Machine-learning estimates, not calculations

| compound | space group | case | theory | result |
|---|---|---|---|---|
| HfZrO4 | - | P_i, q = +3, ordered ferroelectric | ML-r2SCAN | kinetic barrier to long-range diffusion 1.42 eV |
| In0.5Ga0.5As, with In and Ga in alternate (001) planes (the real alloy is mostly random) | - | Mn_int in the +1 charge state | ML-predicted r2SCAN | migration enthalpy 0.39 eV |
| Sc2O3 | Ia-3 | La hopping via vacancies, bixbyite, on Sc's site, paired with a vacancy of Sc, charge -3 | estimated HSE06 | diffusion barrier 2.93 eV |
| YOF | R-3m | mobile interstitial Mn carrying total charge 0, rhombohedral | estimated r2SCAN | migration barrier 1.86 eV |
| 4H-SiC | - | As interstitial [+1] | surrogate HSE06 | kinetic barrier to long-range diffusion 2.22 eV |
| zinc-blende ZnSe | - | interstitial Ta, q = +4 | ML-HSE06 | migration barrier 1.72 eV |
| fcc Pt | - | F_i | ML-estimated r2SCAN | diffusion barrier 0.97 eV |
| BN | P63/mmc | migration of interstitial Co, hexagonal, charge 0 | ML-r2SCAN | migration enthalpy 0.17 eV |